Formula  Symmetry  Method  Plasma frequency ωp [eV]
Ni12VSi3  #123  ML-r²SCAN  1.9
IrInTe4  #109  ML-r²SCAN  1.2
Mo8Zr3Mg  #160  ML-r²SCAN  4.5
GaW2  #164  ML-r²SCAN  5.9
GaNi12Ge3  #123  ML-r²SCAN  1.9
Al7La2Ge  #115  ML-r²SCAN  4.6
Mn8InGa  I4/mmm  ML-r²SCAN  3.2
SrPGa  Imm2  ML-r²SCAN  1.5
Bi2Ca5Sb2  #64  ML-r²SCAN+rVV10  1.6
Zn3Ca2Ba  #123  ML-r²SCAN  4.8
Gd10Si8Te3  #191  ML-r²SCAN  2.0
Ni4Sc3O2  #164  ML-r²SCAN  2.7